ML estimates for materials that may not exist (not first-principles results)

Task: estimate the ML-r²SCAN+rVV10 result for Ni3Se2 (10-11) grown on ScAlN2 (100) [wurtzite (11-20)] (remark: this method failed a lab check).
Answer: work of separation 1.3 J m⁻²

Task: estimate the ML-r²SCAN+rVV10 result for Na3ScBr6 (P-31c, #163) (remark: without LO-TO splitting).
Answer: top zone-centre optical mode 268 1/cm